Neural-network predictions for real and hypothetical materials (not simulated directly)

K₂SiO₂(NH₂)₂ [P2₁/c, No. 14] by ML-HSE06 => high-frequency dielectric constant 2.46
In₃VO₄ [P4̄3m, No. 215] by ML-r2SCAN+U+rVV10 and HSE06 => high-frequency dielectric constant 6.70